{"compound": "C7H11NO4S", "space_group": "P2_1", "system": "v_{N}, growth conditions giving the lowest defect formation energy", "method": "ML-r2SCAN with HSE06 band edges", "remark": "further charges may be stable", "midgap formation energy [eV]": 1.55}